Approximate values: calculated results with some random noise added.

Approximate r2SCAN+rVV10 with HSE06 band edges predicts the valence band step from SrCl2 to AgInSe2 for tetragonal AgInSe2(110) on a cubic SrCl2(110) substrate to be about 2.13 eV.
If you need the valence band step from Al0.125Ga0.875N to GaN for the junction between GaN and AlGaN (Al fraction 0.125), (0001) orientation, at the in-plane lattice constant of Al0.3125Ga0.6875N (remark: this method failed a lab check: barrier for holes), approximate HSE06 + SOC gives about 0.16 eV.
System: Ga on In's site next to interstitial O in bixbyite In2O3 (Ia-3); functional: approximate PBE0; binding energy ((Ga_In-O_i)^{••} from Ga_In^{×} + O_i^{••}, energy released on pairing): 0.9 eV.
Note that the approximate DFT (r2SCAN) grain boundary segregation free energy for Pd-doped Mo at 900 K is about -1.21 eV.
Approximate hybrid DFT (HSE06) | Si_i diffusion in corundum Al2O3 (charge state +4) (remark: r2SCAN's barrier changed by +0.51 eV from the smaller supercell to the larger, so it may not be converged in the cell's size) | migration energy (E_m) for three-dimensional transport | about 2.9 eV
The predicted diffusivity activation energy E_A for vanadium migration by the vacancy mechanism in Ag (Fm-3m, fcc, on Ag's site, paired with a vacancy of Ag), using approximate DFT (r2SCAN), is 1.4 eV.
The table lists the approximate r2SCAN+rVV10 rigid work of separation for 1L WSe2/Ta2Se as about 0.6 J/m².
Approximate r2SCAN+rVV10 predicts the ideal work of separation (W_sep) for fluorite-type NiSi2(110) on hexagonal NiAs(10-11) to be about 2.67 J/m².
At the approximate DFT (r2SCAN) level, the migration energy (E_m) for three-dimensional transport for Ta_i diffusion in zinc-blende ZnTe (charge state +1, unpaired electrons: 2) (remark: The search reached its limit of time before it had tried every likely hop, so a lower path is likelier than usual) is about 1.48 eV.
Density functional theory with approximate dielectric-dependent hybrid + SOC puts the valence band step from Sr0.5Pb0.5Hf0.75Ti0.25O3 to SrTiO3 for the junction between SrTiO3 and Sr0.5Pb0.5Hf0.75Ti0.25O3, (001) orientation, at the in-plane lattice constant of KTaO3 at -0.5 eV.
Property: binding energy (neutral pair from neutral constituents, energy released on pairing); system: the vacancy–Ca complex (VLa–CaLa) in rhombohedral perovskite AlLaO3 (remark: the host may rearrange around Ca_La–v_La(0)); approximate hybrid DFT (HSE06) value: about 0.8 eV.
Based on approximate hybrid DFT (HSE06), the E(+2/0) - E_VBM for Si on Zr's site next to a vacancy of O in monoclinic ZrO2 (P21/c) is estimated at 4.3 eV.
The change in n-type Schottky barrier height obtained with approximate r2SCAN (Ansatz, on VASP's structure, k points: 6) for a-Co0.50Si0.50/Si (contact sample 3, dopant: B_Si, plane 4, site 1, NN: 4 Si) is 0.91 eV.
Note on a-Ti0.50(Si,Ge)0.50/Si0.5Ge0.5 contact sample no. 17 with P_Ge at film site no. 2 (3 Ti + 3 Si coordination): change in n-type Schottky barrier height with approximate HSE06 + SOC is about 0.18 eV.
Within the approximate hybrid DFT (HSE06) approximation, the metastable E(+2/+1) - E_VBM for the Sn–Al complex (SnZn–AlZn) in wurtzite ZnO takes the value 2.52 eV.
As for the Te-on-As or Te-on-P substitutional defect at the interface of In0.5Ga0.5P on (001) GaAs (1.56·10¹⁴ at./cm²), the interface segregation energy with respect to a bulk-like site in GaAs with approximate DFT (r2SCAN) comes out at -0.01 eV.
